Estimated by a model fitted to DFT

{"compound": "ScSb(100) [Fm-3m] with a VB(010) [Cmcm] overlayer", "method": "surrogate r2SCAN+rVV10", "separation work [J m-2]": 3.65}
{"compound": "ZnTe(110) [F-43m] with a ZnTiO3(0001) [R-3] overlayer", "method": "surrogate r2SCAN+rVV10", "separation work [J m-2]": 0.45}
{"compound": "P-3m1 Zr5Te6(10-10) on R-3m KYS2(0001)", "method": "surrogate r2SCAN+rVV10", "remark": "this method failed a lab check: work of separation", "separation work [J m-2]": 0.25}
{"compound": "InGaP2(100) [P-4m2] [zincblende (110)] with a KTbS2(10-14) [R-3m] overlayer", "method": "surrogate r2SCAN+rVV10", "separation work [J m-2]": 0.61}
{"compound": "BaSrTi2O6(100) [I4mm] [perovskite (110)] with a NiFe2O4(100) [Imma] [spinel (110)] overlayer", "method": "surrogate r2SCAN+rVV10", "separation work [J m-2]": 2.59}
{"compound": "P63/mcm Zr5Si3(0001) on Pm-3m MgAg(111)", "method": "surrogate r2SCAN+rVV10", "separation work [J m-2]": 3.01}
{"compound": "Rb2PtC2(10-10) [P-3m1] with an Ir(110) [Fm-3m] overlayer", "method": "surrogate r2SCAN+rVV10", "remark": "this method failed a lab check: work of separation", "separation work [J m-2]": 0.85}
{"compound": "Pd(110) [Fm-3m] with an YPt3(110) [Pm-3m] overlayer", "method": "surrogate r2SCAN+rVV10", "separation work [J m-2]": 3.67}